At the ML-r2SCAN+rVV10 level, copper(I) iodide (110) [F-43m]/lanthanum oxide (0001) [P-3m1] shows a shortest distance across of 1.91 Å.
According to ML-r2SCAN+rVV10, SrCaSn(100) [Pnma]/lithium antimonide (111) [Fm-3m] has a shortest distance across of 2.72 Å.
At the ML-r2SCAN+rVV10 level, iron(II,III) oxide (111) [Fd-3m]/TiRu(111) [Pm-3m], fit 3 shows a shortest distance across of 1.94 Å.
At the ML-r2SCAN+rVV10 level, I4/mmm Ba4Sb2O(101) on R3m BaTiO3(11-20) shows a shortest distance across of 2.50 Å.
According to ML-r2SCAN+rVV10, zinc pyrovanadate (021) [C2/m]/indium monoselenide (0001) [R3m] has a shortest distance across of 2.96 Å.
According to ML-r2SCAN+rVV10, molybdenum(110) [Im-3m]/hafnium silicate (100) [I41/amd] has a shortest distance across of 2.15 Å.
According to ML-r2SCAN+rVV10, gallium selenide (0001) [P63/mmc]/strontium sulfide (100) [Fm-3m] has a shortest distance across of 3.51 Å.
According to ML-r2SCAN+rVV10, sodium fluoride (100) [Fm-3m]/zirconium silicate (100) [I41/amd] has a shortest distance across of 2.11 Å.
At the ML-r2SCAN+rVV10 level, rhodium silicide (100) [P213]/gallium oxide (100) [C2/m], fit 2 shows a shortest distance across of 1.83 Å.
At the ML-r2SCAN+rVV10 level, vanadium nitride (100) [Fm-3m]/MgAg(100) [Pm-3m] shows a shortest distance across of 2.12 Å.
According to ML-r2SCAN+rVV10, aluminum nitride (10-10) [P63mc]/nickel(100) [Fm-3m], fit 2 has a shortest distance across of 1.95 Å.
According to ML-r2SCAN+rVV10, potassium sulfide (110) [Fm-3m]/germanium(111) [Fd-3m], fit 2 has a shortest distance across of 2.31 Å.
At the ML-r2SCAN+rVV10 level, platinum ditelluride (0001) [P-3m1]/lutetium niobate (010) [C2/c] shows a shortest distance across of 3.10 Å.
According to ML-r2SCAN+rVV10, ThIr5(0001) [P6/mmm]/YCuO2(11-20) [P63/mmc] has a shortest distance across of 2.13 Å.
At the ML-r2SCAN+rVV10 level, zirconium digermanide (010) [Cmcm]/magnesium scandium sulfide (100) [Fd-3m] shows a shortest distance across of 2.48 Å.
According to ML-r2SCAN+rVV10, pentavanadium trisilicide (110) [I4/mcm]/gallium nitride (110) [F-43m], fit 2 has a shortest distance across of 1.90 Å.
According to ML-r2SCAN+rVV10, yttrium phosphide (100) [Fm-3m]/zinc tin antimonide (100) [I-42d] has a shortest distance across of 2.44 Å.
According to ML-r2SCAN+rVV10, Sb2Te(0001) [P-3m1]/sodium selenide (110) [Fm-3m], fit 3 has a shortest distance across of 3.15 Å.
According to ML-r2SCAN+rVV10, CaO2H2(0001) [P-3m1]/antimony telluride (0001) [R-3m] has a shortest distance across of 2.81 Å.
According to ML-r2SCAN+rVV10, Hf2Te(001) [C2/m]/rubidium trisulfide (100) [Cmc21] has a shortest distance across of 2.46 Å.
At the ML-r2SCAN+rVV10 level, P63/mmc Re(10-10) on P4/nmm Ba2OTe(001), fit 2 shows a shortest distance across of 2.82 Å.
According to ML-r2SCAN+rVV10, BaNb7O9(001) [P4/mmm]/Pt2Si3(0001) [P63/mmc] has a shortest distance across of 1.84 Å.
According to ML-r2SCAN+rVV10, cobalt monosilicide (110) [P213]/zinc selenide (110) [F-43m] has a shortest distance across of 2.30 Å.
At the ML-r2SCAN+rVV10 level, P63/mmc Ta2GaC(0001) on R3m InSe(0001) shows a shortest distance across of 2.54 Å.